Surrogate-model predictions

estimated HSE06 gives a single Li atom replacing Hf with Lu substituting for Hf as its nearest neighbour in monoclinic HfO2 (P21/c) a stabilization energy of the pair in Li_Hf(-3) + Lu_Hf(-1) → Li_Hf–Lu_Hf(-4) of -0.5 eV.